Machine-learning estimates, not calculations

| Compound | Functional | Remark | W_sep [J m⁻²] |
|---|---|---|---|
| Pd3Sn(100)/BiOBr(001) | surrogate r2SCAN+rVV10 | this method failed a lab check: work of separation | 0.8 |
| I41/amd Sn(100) on I4/mmm WSi2(001) | surrogate r2SCAN+rVV10 | - | 1.6 |
| Fm-3m Pt(100) on I4/mmm NbPd3(112) | surrogate r2SCAN+rVV10 | - | 4.7 |
| TiRe(110)/Dy(10-10) | surrogate r2SCAN+rVV10 | - | 3.3 |
| Ta(100)/CaI2(0001) | surrogate r2SCAN+rVV10 | this method failed a lab check: work of separation | 0.3 |
| BeTe(100)/Cu2SnS3(010) | surrogate r2SCAN+rVV10 | - | 1 |
| CuAl(001)/SrMg2Bi2(0001) | surrogate r2SCAN+rVV10 | this method failed a lab check: work of separation | 1.5 |
| FePt(001)/Y2S3(10-1) | surrogate r2SCAN+rVV10 | this method failed a lab check: work of separation | 2.2 |
| Cu(111)/VTc(110) | surrogate r2SCAN+rVV10 | - | 4 |
| Fm-3m CaF2(111) on F-43m ZnS(111)B | surrogate r2SCAN+rVV10 | - | 0.5 |
| Cr3Si(100)/PdAs2(100) | surrogate r2SCAN+rVV10 | - | 3.3 |
| TaN(10-11) [P-6m2]/Pb2O3(10-1) | surrogate r2SCAN+rVV10 | this method failed a lab check: work of separation | 5.3 |